Crystal	Space group	Functional	Result
AgHf<sub>4</sub>S<sub>8</sub>	R-3m	ML-r2SCAN meta-GGA	cell volume per atom 23 Å³ per atom
V3P3O2	P-1	ML-DFT (PBEsol)	Young's modulus E 144 GPa